Estimates for ideal, clean interfaces

According to ML-r2SCAN+rVV10, CuAu(101) on MoSi2(110) (molybdenum disilicide structure) (remark: this method has passed no lab check, and failed one on pairs that react) has an ideal work of separation of 2.89 J/m2.

At the ML-r2SCAN+rVV10 level, P21/c xenon tetrafluoride (10-2) deposited on P-4m2 Si3Ge (110) [diamond structure (100)] shows an ideal work of separation of 3.91 J/m2.

At the ML-r2SCAN+rVV10 level, AgMg(110) on TaN(10−11) (ε-TaN structure) (remark: this method has passed no lab check, and failed one on pairs that react) shows an ideal work of separation of 2.21 J/m2.

At the ML-r2SCAN+rVV10 level, Im-3m Cs(100) on Fm-3m YH2(111) shows an ideal work of separation of 0.31 J/m2.

At the ML-r2SCAN+rVV10 level, Im-3m potassium (110) deposited on I4/mcm ditungsten boride (101) shows an ideal work of separation of 1.18 J/m2.

According to ML-r2SCAN+rVV10, Pm-3m TbZn (100) deposited on Fm-3m Co2MnGe (100) has an ideal work of separation of 3.98 J/m2.

According to ML-r2SCAN+rVV10, sodium (110) deposited on ruthenium diboride-structured osmium diboride (210) (remark: this method has passed no lab check, and failed one on pairs that react) has an ideal work of separation of 1.77 J/m2.

At the ML-r2SCAN+rVV10 level, Im-3m Ir3Ge7 (110) deposited on I4/mcm Mo5Ge3 (110) shows an ideal work of separation of 3.25 J/m2.

According to ML-r2SCAN+rVV10, Fm-3m vanadium nitride (100) deposited on P6/mmm niobium diboride (10-11) has an ideal work of separation of 1.94 J/m2.

According to ML-r2SCAN+rVV10, Im-3m W(100) on Pm-3m ErMg(110) has an ideal work of separation of 3.74 J/m2.

According to ML-r2SCAN+rVV10, Immm Li2PdO2(011) on Pnma LaInO3(110) has an ideal work of separation of 0.97 J/m2.

At the ML-r2SCAN+rVV10 level, Cmcm titanium disilicide (010) deposited on F-43m HfPdSn (110) (remark: this method failed a lab check: work of separation) shows an ideal work of separation of 2.8 J/m2.

According to ML-r2SCAN+rVV10, Pbam Y4C5 (010) deposited on I4/m Ti5Te4 (100) has an ideal work of separation of 1.28 J/m2.

According to ML-r2SCAN+rVV10, R-3m boron subphosphide (10-11) deposited on Pbcm thallium fluoride (100) has an ideal work of separation of 0.58 J/m2.

At the ML-r2SCAN+rVV10 level, niobium (110) deposited on Al-terminated 211 MAX-structured Nb2AlC (0001) (remark: this method has passed no lab check, and failed one on pairs that react) shows an ideal work of separation of 4.08 J/m2.

According to ML-r2SCAN+rVV10, Sn(100) on Si-ended La2SiO5(010) (X1 oxyorthosilicate structure) (remark: this method failed a lab check: a work of adhesion's change between two substrates) has an ideal work of separation of 0.47 J/m2.

At the ML-r2SCAN+rVV10 level, R-3m PtCoO2 (11-20) deposited on Fm-3m copper (100) shows an ideal work of separation of 2.3 J/m2.

According to ML-r2SCAN+rVV10, Fm-3m gold (100) deposited on P4/mmm platinum manganese (001) has an ideal work of separation of 3.98 J/m2.

At the ML-r2SCAN+rVV10 level, Pm-3m K3OI(100) on R-3m B6O(01-12) shows an ideal work of separation of 2.41 J/m2.

According to ML-r2SCAN+rVV10, P63/mmc titanium aluminum carbide 312 (0001) deposited on 4H silicon carbide (0001)B (remark: this method failed a lab check: work of separation) has an ideal work of separation of 6.3 J/m2.

According to ML-r2SCAN+rVV10, Cmcm zirconium digermanide (010) deposited on Cmcm CaAg (010) has an ideal work of separation of 1.95 J/m2.

According to ML-r2SCAN+rVV10, I4/mmm TiGa3 (112) deposited on Cmc21 molybdenum diphosphide (010) has an ideal work of separation of 1.88 J/m2.

According to ML-r2SCAN+rVV10, R-3m GeSb2Te4(0001) on P63/m Si3N4(0001) has an ideal work of separation of 0.97 J/m2.

At the ML-r2SCAN+rVV10 level, I4/mcm dicobalt boride (110) deposited on Cmce cobalt digermanide (111) shows an ideal work of separation of 3.91 J/m2.

According to ML-r2SCAN+rVV10, P63/mmc titanium aluminum carbide 312 (0001) deposited on I4/mmm titanium trialuminide (001) has an ideal work of separation of 4.45 J/m2.

According to ML-r2SCAN+rVV10, Pna21 zinc chloride (010) deposited on Fddd scandium(III) sulfide (001) has an ideal work of separation of 0.81 J/m2.

At the ML-r2SCAN+rVV10 level, Al3Sc (111) deposited on CrB-structured yttrium monosilicide (111) (remark: this method has passed no lab check, and failed one on pairs that react) shows an ideal work of separation of 1.99 J/m2.

At the ML-r2SCAN+rVV10 level, Pnma Ir2Si(010) on F-43m CdSe(110) (remark: this method failed a lab check: work of separation) shows an ideal work of separation of 1.3 J/m2.

According to ML-r2SCAN+rVV10, Fm-3m rhodium (110) deposited on Ibam V6Si5 (011) has an ideal work of separation of 5.3 J/m2.

According to ML-r2SCAN+rVV10, Pbcn FeAl3Si2 (001) deposited on Im-3m molybdenum (110) has an ideal work of separation of 4.32 J/m2.

At the ML-r2SCAN+rVV10 level, I4/mmm In(101) on P-3m1 Ni2In3(0001) shows an ideal work of separation of 1.6 J/m2.

At the ML-r2SCAN+rVV10 level, Fm-3m silver (111) deposited on P4/mbm Nb3B2 (110) shows an ideal work of separation of 2.89 J/m2.